Formula  Symmetry  System  Functional  Remark  Transition level above valence band (+1/0) [eV]
TbBiSe3  I-4  Hf dopant on a Tb site  ML-r2SCAN+rVV10 with HSE06 band edges  further charges may be stable; 4f levels left out  1.6
ordered Ca3SbAs0.5P0.5  P21/c  Te dopant on a Sb site  ML-r2SCAN+rVV10 with HSE06 band edges  further charges may be stable  1.7
Ge3O4  P42/mbc  S dopant on an O site  ML-r2SCAN with HSE06 band edges  further charges may be stable  0.4
CdCu2HgO4  P-1  Dy on Cu's site  ML-DD-RSH-CAM  further charges may be stable; 4f levels left out  2.3